Crystal & Method & Electron barrier [eV] \\
\hline
InTaO$_4$ ($\bar{1}$11)/Bi (0001) interface & ML-r²SCAN+rVV10 with HSE06 band edges & 2.02 \\
Al-terminated LiAlO$_2$ (101)/Ag (001) interface & ML-r²SCAN+rVV10 with HSE06 band edges & 3.25 \\